Formula & Space group & Functional & Estimated band gap [eV] \\
\hline
SnMn7Pb8O24 & No. 221 & ML-r2SCANh & 0.00 \\